| Compound | Theory | Remark | per-atom formation energy [eV atom⁻¹] |
|---|---|---|---|
| amorphous LaZnSiPOx (La:Zn:Si:P = 45:26:22:7) | ML-r²SCAN+rVV10 | a learned potential made the glass | -3.1 |
| amorphous SiCaBOx (Si:Ca:B = 53:25:22) | ML-r²SCAN+rVV10 | a learned potential made the glass | -3.0 |
| amorphous Ga51Te33S16 | ML-r²SCAN+rVV10 | a learned potential made the glass | -0.4 |
| amorphous Zn75As25 oxide | ML-r²SCAN+rVV10 | a learned potential made the glass | -1.6 |
| amorphous LaGaSiWOx (La:Ga:Si:W = 57:26:9:8) | ML-r²SCAN+rVV10 | a learned potential made the glass | -3.2 |
| amorphous SnWZnOx (Sn:W:Zn = 56:23:21) | ML-r²SCAN+rVV10 | a learned potential made the glass | -1.9 |
| amorphous Zr–Te–Se (34 at.% Zr, 38 at.% Te and 28 at.% Se) | ML-r²SCAN+rVV10 | a learned potential made the glass | -0.8 |
| amorphous Fe54Ti26Si20 | ML-DFT-r2SCAN | a learned potential made the glass | -0.2 |
| amorphous Fe–Si–C (24 at.% Fe, 57 at.% Si and 19 at.% C, 2.368 g/cm3) | ML-r²SCAN+rVV10 | a learned potential made the glass | 0.2 |
| amorphous InSiSnOx (In:Si:Sn = 80:14:6) | ML-r²SCAN+rVV10 | a learned potential made the glass | -2.0 |
| amorphous Al-Si-Zr-B-O-N (cation ratio Al:Si:Zr:B = 35:27:20:18, N/(N+O) = 0.46) | ML-r²SCAN+rVV10 | a learned potential made the glass | -2.2 |
| amorphous Co–Y–Hf (55 at.% Co, 27 at.% Y and 18 at.% Hf) | ML-DFT-r2SCAN | a learned potential made the glass | 0.0 |
| amorphous ZnAlOx (Zn:Al = 85:15) | ML-r²SCAN+rVV10 | a learned potential made the glass | -1.8 |
| amorphous Ti85Se15 oxide | ML-r²SCAN+rVV10 | a learned potential made the glass | -3.0 |
| amorphous Al40Ba28Ca17Si15 oxynitride with 50% N | ML-r²SCAN+rVV10 | a learned potential made the glass | -2.2 |
| amorphous TiHfLaOx (Ti:Hf:La = 58:32:10) | ML-r²SCAN+rVV10 | a learned potential made the glass | -3.5 |
| amorphous W43Ir32Ni25 | ML-DFT-r2SCAN | a learned potential made the glass | 0.1 |
| amorphous B0.944N0.056:H (11 at.% H, 1.824 g/cm3) | ML-r²SCAN+rVV10 | a learned potential made the glass | 0.1 |
| amorphous AlGeBOx (Al:Ge:B = 76:13:11) | ML-r²SCAN+rVV10 | a learned potential made the glass | -2.9 |
| amorphous NbYOx (Nb:Y = 90:10) | ML-r²SCAN+rVV10 | a learned potential made the glass | -2.9 |
| amorphous Si–As–Se (21 at.% Si, 5 at.% As and 74 at.% Se) | ML-r²SCAN+rVV10 | a learned potential made the glass | -0.2 |
| amorphous PHfOx (P:Hf = 65:35) | ML-r²SCAN+rVV10 | a learned potential made the glass | -2.8 |
| amorphous Si47Ta42Al11 oxide | ML-r²SCAN+rVV10 | a learned potential made the glass | -3.0 |
| amorphous Sn7S93 | ML-r²SCAN+rVV10 | a learned potential made the glass | 0.0 |
| amorphous Si50B29Y21 oxynitride with 42% N | ML-r²SCAN+rVV10 | a learned potential made the glass | -2.2 |
| amorphous Ta84Al10Lu6 oxide | ML-r²SCAN+rVV10 | a learned potential made the glass | -3.1 |
| amorphous BNaMgOx (B:Na:Mg = 47:30:23) | ML-r²SCAN+rVV10 | a learned potential made the glass | -2.6 |
| amorphous HfAlLaOx (Hf:Al:La = 42:38:20) | ML-r²SCAN+rVV10 | a learned potential made the glass | -3.6 |
| amorphous YGeZrOx (Y:Ge:Zr = 43:30:27) | ML-r²SCAN+rVV10 | a learned potential made the glass | -3.2 |
| amorphous YSiTiHfOx (Y:Si:Ti:Hf = 63:26:6:5) | ML-r²SCAN+rVV10 | a learned potential made the glass | -3.6 |
| amorphous Pd–La–P (66 at.% Pd, 24 at.% La and 10 at.% P) | ML-DFT-r2SCAN | a learned potential made the glass | -0.8 |
| amorphous Cu–Al–Fe–P (67 at.% Cu, 17 at.% Al, 12 at.% Fe and 4 at.% P) | ML-DFT-r2SCAN | a learned potential made the glass | 0.0 |